Estimates, from a fitted model

# ML-estimated static dielectric constant; ML-estimated isotropic shear modulus [GPa]
La$_{2}$V$_{3}$N$_{7}$ = 29, 67
IrSe1.32Te0.6 = 18, 48
BiTa$_{0.66}$Nb$_{0.34}$Cu$_{0.007}$V$_{0.006}$O$_{4.022}$ = 71, 52
Na$_{5}$AlFe$_{2}$Rh$_{2}$O$_{10}$ = 11, 62
CeSeBrO$_{4}$ = 8, 24
PF3 = 5.1, 3.7
LiBiH$_{9}$IrC$_{4}$ = 7.8, 11
Zr$_{0.75}$Ti$_{0.25}$ClO$_{0.43}$ = 12, 34
P$_{4}$Ba$_{8}$Cl$_{6}$O$_{11}$ (No. 14) = 9, 21
Bi$_{0.4}$Y$_{0.6}$VO$_{4}$ = 22, 43
SmPrO$_{3}$ = 25, 63
V$_{0.62}$Ti$_{0.38}$O$_{2}$ = 42, 74
CoZrO$_{3}$ = 18, 75
SrVO$_{2}$N = 18, 45
Mg$_{4}$YBi$_{3}$O$_{10}$ = 27, 51
Pr0.8La0.2YbO3 = 24, 67
Li7S2Cl3 (I4/mmm) = 10, 25
Y$_{3}$Sb$_{3}$P$_{4}$W$_{2}$O$_{28}$ = 10, 46
B$_{2}$Pb$_{2}$Se$_{5}$ = 23, 14
BIO = 4.1, 9
YHfTaTl4O12 = 32, 64
RbLiB2As4C5 = 6.7, 10
Co$_{2}$MnSi$_{2}$O$_{7}$ = 8, 52
AgTa$_{0.31}$Sb$_{0.69}$O$_{3}$ = 31, 63